a-Si₈₉P₁₁; ML-DFT-r2SCAN (remark: a learned potential made the glass); ΔE_form 0.17 eV per atom
V3Pt on AlGaAs2(110); ML-DFT-r2SCAN; interfacial energy 1.07 J m⁻²